Estimates, from a fitted model

Columns: ML-estimated Debye temperature [kelvins]; ML-estimated shear modulus [GPa]; ML-estimated enthalpy of formation [eV/atom]
Gd₂GeSi₂ | 320, 48.5, -0.76
Al₁.₀₁Co₀.₄₉₅As₀.₀₀₅Sb₀.₄₉ | 380, 55, -0.32
Ti2.69Ni2Pb0.31 | 370, 63, -0.38
Mo0.98Hf0.02Si2 | 750, 180, -0.45
Co₃Lu₂Si₅ | 450, 87, -0.71
YMnB4 | 840, 182, -0.66
Li₇O₆Pb₂Rb | 300, 23.4, -1.7
TaCo | 330, 88, -0.23
MnSiTa | 420, 116, -0.53
GdMo₂NaO₈ | 330, 30.0, -2.5
AgGa₃P₂Sm₃ | 300, 49.5, -1.0
Rb₄Sb₆Zn | 150, 9.6, -0.39
Pt0.59Re0.41 | 370, 169, -0.15
BaGeRb₂Se₄ | 160, 11.0, -1.4
NbSe (niobium monoselenide) | 350, 78, -0.78
Re₃Si₅Sr₂ | 320, 69, -0.39
Cu₂InTi₂ | 340, 55, -0.19
Cs₃O₆SbZn₂ | 250, 23.0, -1.8
BiGePt₃ | 190, 41.6, -0.35
Fe₃SnTe | 230, 29.6, -0.09
HoOs₄Sb₁₂ | 260, 57, -0.23
AgGe | 230, 26.7, 0.09
B₂Pd | 490, 84, -0.13
Bi₂O₄Se₂YZn₂ | 260, 37.7, -1.7
LuGe₀.₂Si₀.₈S | 330, 56, -1.4
Al₂Fe | 600, 89, -0.30
ReSiY | 310, 72, -0.62
Lu2Ag2Pb | 190, 31.6, -0.44
Tl₀.₉₉Bi₀.₀₁ | 79, 5.5, 0.00
V3P | 550, 110, -0.70
Co₂Ga₉Sr | 320, 46.9, -0.32
Cd₂Si | 270, 33.3, 0.02